Neural-network predictions for possibly hypothetical materials (not calculations):

formula; space group; theory; result
germanium disulfide; P2_1/c; ML-r2SCAN+rVV10 and r2SCAN; polaron-renormalized electron effective mass 0.9 m₀
Ba2SrNi4Sn2As2; P-6m2; ML-r2SCAN meta-GGA; imaginary part of the relative permittivity at 633 nm 10